Estimated by a model fitted to DFT

formula & case & functional & result \\
\hline
rock-salt TiN & Re_N–V_N pair & ML-r2SCAN & migration barrier 3.86 eV \\
wurtzite GaN & Ge substituting for Ga with Ga on the N sublattice as its nearest neighbour & ML-HSE06 & fixed-charge binding energy (q = -1) 1.81 eV \\
α-Al2O3 & nearest-neighbour pair of Y on the Al sublattice and an interstitial Na atom & ML-HSE06 & binding energy for all-neutral constituents 0.52 eV \\
silicon & complex of La substituting for Si and a single C atom replacing Si at nearest-neighbour separation & surrogate HSE06 & binding energy (positive if they attract) (C_Si(0) + La_Si(-1) → C_Si–La_Si(-1)) 1.18 eV \\